ML estimates for real and hypothetical materials.

C$_{24}$H$_{20}$I$_8$N$_2$(103) surface (P$\bar{1}$) by ML-r2SCAN+rVV10 => surface energy σ 0.13 J/m²
Pd in W at 650 K by ML-r²SCAN => free energy change per solute atom on segregation from the bulk to grain boundaries -1.50 eV
La$_3$AuC (C2/m) by ML-r²SCAN => bulk modulus K 46.2 GPa
stack with a mixed oxide of samarium (75%) and neodymium (25%) between amorphous SiO$_2$ and amorphous HfO$_2$ by ML-r²SCAN (remark: a learned potential made the glass; this method failed a lab check; the HfO2 is largely crystalline) => V$_t$ shift -0.520 V
PbK$_3$BrO$_5$(010) surface (Cm) by ML-r²SCAN => ionization potential 4.04 eV
junction between PbTiO$_3$ and CaSn$_{0.5}$Hf$_{0.5}$O$_3$, (001) orientation, at the in-plane lattice constant of SrTiO$_3$ by an ML model of a dielectric-dependent hybrid+SOC (remark: this method failed a lab check) => VBO (PbTiO$_3$ − CaHf$_{0.5}$Sn$_{0.5}$O$_3$) 1.79 eV
Ba$_3$AlSeNO$_2$ (Pnma) by ML-HSE => predicted bandgap 2.81 eV
NaSi$_2$BO$_6$ (C2/c) by ML-r²SCAN (remark: without LO-TO splitting) => ω$_{max}$(Γ) 1218 cm-1
YAuTe$_2$ (P$\bar{4}$2$_1$m), Au vacancy, under the most favorable growth conditions for the defect by ML-r2SCAN with HSE06 band edges (remark: further charges may be stable) => defect formation energy E^f for a mid-gap Fermi level -0.10 eV
CuGaGeO$_4$ (P4$_1$22) by ML-r2SCAN+U => bulk modulus K 185 GPa
Co2PrLa3O8 (I-4, no. 82) by ML-r2SCAN+U => m$_h$ 2.34 m_0
non-crystalline silicon zirconium titanium oxynitride (Si$_{0.49}$Zr$_{0.43}$Ti$_{0.08}$O$_{1.687}$N$_{0.209}$) by ML-HSE (remark: a learned potential made the glass) => predicted E$_g$ including tail states 3.95 eV
non-crystalline Pb$_{0.75}$Ti$_{0.15}$Bi$_{0.1}$O$_{1.2}$ by ML-r2SCAN+rVV10 (remark: a learned potential made the glass) => E-modulus 33.7 GPa
Na$_2$MgI$_2$Br$_2$ (P$\bar{1}$) by ML-r2SCAN+rVV10 => CBM effective mass 0.33 m_0
MgZrIn$_4$ (P6/mmm) by ML-r²SCAN => unscreened plasma frequency 5.06 eV
non-crystalline silicon calcium lanthanum boron oxynitride (Si$_{0.43}$Ca$_{0.32}$La$_{0.14}$B$_{0.11}$O$_{0.982}$N$_{0.382}$) by ML-r2SCAN+rVV10 (remark: a learned potential made the glass) => E-modulus 84 GPa
non-crystalline Sr$_{0.68}$Te$_{0.13}$Zr$_{0.13}$La$_{0.06}$O$_{1.29}$ by ML-r²SCAN (remark: a learned potential made the glass) => ε$_s$ 15.0
LiTlCeS$_3$ (Cmcm) by ML-r2SCAN+rVV10 => CBM effective mass 30 m_0
PdAu$_4$Mg (C2/m) by ML-r²SCAN => bulk modulus K 141 GPa
Ag3ScCl6 (P21/c) by ML-r2SCAN+rVV10 => m$_h$ 3.10 m_0
ScRhGa2 (Cmcm) by ML-r²SCAN => mean linear CTE at room temperature 12.2 10⁻⁶/K
MgAu$_2$SnS$_4$ (P$\bar{4}$2m) by ML-r2SCAN+rVV10 => isotope-pure κ$_{ph}$ at room temperature, averaged over directions (BTE, r2SCAN) 0.89 W/m·K
Mg3Be3AlTlTe8 (P1) by ML-r2SCAN+rVV10 => E$_{form}$ -0.62 eV/atom
rubidium cadmium trichloride (Pnma), vanadium dopant on a Cd site by ML-HSE (remark: further charges may be stable) => (+1/0) CTL above the VBM 2.35 eV